Surrogate-model predictions

C2/m TaTe2(20-1) on P-3m1 La2O2Se(0001) by surrogate r²SCAN+rVV10 (remark: this method failed a lab check: work of separation) -> interface separation energy 0.5 J/m^2
P6/mmm TiB2(0001) on P42/nmc ZrO2(001) by surrogate r²SCAN+rVV10 (remark: this method failed a lab check: work of separation) -> interface separation energy 3.5 J/m^2